orthorhombic ordered Mg$_{0.75}$Cd$_{0.25}$S (Pmn2$_1$, #31)
functional: ML-r²SCAN+rVV10
static permittivity: 6.8

Sc3InO6 (P-1)
functional: ML-DFT-r2SCAN
static permittivity: 15.2

Cu23Ge3BiW3S28 (C2/m)
functional: ML-DFT-r2SCAN
static permittivity: 10.3

zircon GdVO$_4$
functional: ML-DFT-HSE06
static permittivity: 11.5

S2 Se1 Te1 Tl2 (Cc)
functional: ML-r²SCAN and r²SCAN+rVV10
static permittivity: 31.2

YMg2ZnIn5N8 (P63/m)
functional: ML-DFT-r2SCAN
static permittivity: 15.8

monoclinic YbTaO$_4$ (P2/c, #13)
functional: ML-DFT-r2SCAN
static permittivity: 17.5

trigonal YZrO$_2$N (P-3m1, #164)
functional: ML-DFT-r2SCAN
static permittivity: 26.9

CsBrF2 (R-3m)
functional: ML-PBEsol+U
static permittivity: 7.0

Cs2Cu2NiF6 (C2/m)
functional: ML-r²SCAN+U and HSE06
static permittivity: 6.9

monoclinic Mg(BrO$_3$)$_2$·H$_2$O (P2$_1$/c, #14)
functional: ML-r²SCAN0
static permittivity: 5.22

tetragonal Cs$_3$LaCl$_6$ (P4$_2$/m, #84)
functional: ML-r²SCAN and r²SCAN+rVV10
static permittivity: 6.6